Neural-network predictions for real and hypothetical materials.

Compound, Space group, System, Method, Result
C2/m Ta2Te3(20-1) on Fd-3m C(110), -, -, ML-r2SCAN+rVV10, shortest interfacial contact distance 2.5 Å
TiOI2, I4_1, -, ML-r2SCAN shifted to the HSE06 gap, refractive index at 589 nm (E ⊥ c) 3.2
Ca2TiMn2Ge4Ir4Ru, P-3m1, -, ML-r2SCAN meta-GGA, ε2 at 3 eV excluding the intraband (Drude) term 15
"In0.0625Al0.5Ga0.4375Sb/InAs heterostructure, coherently strained to (001)-oriented AlSb", -, -, ML-HSE06 + SOC, estimated band gap Eg of the second layer 0.20 eV
Ge2BAs, I-42d, -, ML-r2SCAN meta-GGA, linear pressure coefficient of Eg -9 meV/GPa
Y4Zn3Au, P4/mmm, -, ML-r2SCAN meta-GGA, N(EF) with SOC 0.7 per eV per atom
LaP2, Cc, -, ML-r2SCAN meta-GGA, maximum longitudinal piezoelectric strain constant 2 pC/N
SrGa2O4, C2, -, ML-r2SCAN0, ρ 4.8 g/cm^3
B11H12Cl3NO3, P-1, -, ML-r2SCAN+rVV10 shifted to the HSE06 gap, Abbe coefficient 38
Ba3Co2NO3F8, P6_3, -, ML-r2SCAN+U, C11 89 GPa
C13H13NO3S, P2_1, -, ML-r2SCAN+rVV10, effective hole mass for density of states calculations 10 m₀
Nd3Pt2Zn, P4/mmm, -, ML-r2SCAN meta-GGA, S-wave velocity VS 1.6 km/s
CrTi3(PO4)6, R3, -, ML-r2SCAN shifted to the HSE06 gap, "ideal solar cell efficiency η (thickness L = 0.5 μm, direct absorption) 26 %"
GdYScBiO6, R-3m, "neutral O vacancy, O-rich", ML-r2SCAN meta-GGA, unrelaxed E_form 5 eV
Sn3OSeS, P2_1/m, -, ML-r2SCAN+rVV10 shifted to the HSE06 gap, direct contribution to the absorption coefficient at 589 nm 10 per μm
Mn2ScO6, P42/mnm, -, ML-r2SCAN meta-GGA, estimated E_gap with SO coupling 0.0 eV
Na3AsO3S, R3c, -, ML-r2SCAN meta-GGA, r2SCAN gap without SOC 3.9 eV
Ga3SbS6, R3, -, ML-r2SCAN+rVV10 and r2SCAN, largest longitudinal piezoelectric stress constant 0.9 C m⁻²
ZnSiAs2, Pna2_1, -, ML-r2SCANh, total magnetic moment per atom 0.00 Bohr magnetons per atom
Sr3PtAs4, Immm, -, ML-r2SCAN+rVV10, C12 31 GPa
Ni7Cu4Mg, P-1, -, ML-r2SCAN meta-GGA, Js 0.24 T
GaV2O4, I4_1/amd, -, ML-r2SCAN meta-GGA, N(EF) 0.15 per eV per atom
Zr6TiZn5, Cmmm, -, ML-r2SCAN meta-GGA, ε2 at 0.75 eV excluding the intraband (Drude) term 40
BaPdAl, P213, -, ML-r2SCAN meta-GGA, atomic volume 28 A^3/atom